# Machine-learning estimates for possibly hypothetical materials (not first-principles results)

* Ag3RhZn4 in P4/mmm, tetragonal: ML-r²SCAN shear modulus 37.8 GPa
* Cl6F6LiNaPa2 in I213, cubic: ML-r²SCAN+rVV10 shear modulus 9.9 GPa
* Cd2Si2AsP3 in C2: ML-r²SCAN+rVV10 shear modulus 40.7 GPa
* KCaTeReO8 in I41/a: ML-r²SCAN shear modulus 28.9 GPa